Q: What does ML-HSE06 give for Ac2TiVN5(011) [#36] (from the bulk band edges)?
A: The VBM depth below vacuum is 4.17 eV.

Q: What does ML-RPBE give for Rh3In2Ga(001) [#10]?
A: The RPBE adsorption energy of H is -0.20 eV.

Q: What does ML-HSE06 give for amorphous As22Te24Se46S8 (remark: a learned potential made the glass)?
A: The predicted electronic band gap ignoring tail states is 1.78 eV.

Task: estimate the ML-r2SCAN+rVV10 result for the TiSe2/MoSe2 monolayer contact.
Answer: unrelaxed interfacial cleavage energy 0.28 J/m^2

Q: What does ML-r²SCAN give for SrLa2Zr4ScN9 [#1]?
A: The static dielectric constant κ is 87.

Task: estimate the ML-r²SCAN result for the Cu_Si + Si_Cu antisite pair in Nb5Cu4Si4 [#87] (charge: 0).
Answer: site-exchange energy for two neighboring atoms 1.88 eV

Q: What does an ML model of a learned potential give for amorphous Ge36Sb12Te13Se39?
A: The mass density ρm is 4.98 g/cm3.

Task: estimate the ML-r2SCAN+rVV10 result for the Ir(110)/MoSi2N4 monolayer contact.
Answer: unrelaxed interfacial cleavage energy 0.77 J/m^2

Q: What does ML-r2SCAN+rVV10 with HSE06 band edges give for the NbN(100)/α-In2Se3 monolayer (tetrahedral In down) contact (remark: this method failed a lab check)?
A: The electron injection barrier is 0.00 eV.

Task: estimate the ML-HSE06 result for Sr2ZnBiP(30-1) [#11] (from the bulk band edges).
Answer: VBM depth below vacuum 3.51 eV

Task: estimate the ML-r2SCAN+rVV10 result for monolayer BiOI on Os(10-10).
Answer: unrelaxed interfacial cleavage energy 0.83 J/m^2

Q: What does ML-r²SCAN give for magnesium dititanate (MgTi2O5) [#63]?
A: The modulus of rigidity (G) is 74 GPa.

Q: What does ML-r2SCAN+rVV10 give for a single nickel impurity atom in bismuth-II?
A: The impurity solution energy relative to its pure element is 1.30 eV.

Task: estimate the ML-r²SCAN result for amorphous 64.7TeO2-19.8Ta2O5-15.6CaO (mol%) (remark: a learned potential made the glass).
Answer: static dielectric constant ε0 19.8

Q: What does ML-r²SCAN give for GaTi6As [#121]?
A: The modulus of rigidity (G) is 56 GPa.

Task: estimate the ML-r²SCAN result for amorphous Si83Au11Ti6 oxide (remark: a learned potential made the glass).
Answer: formation energy -2.78 eV per atom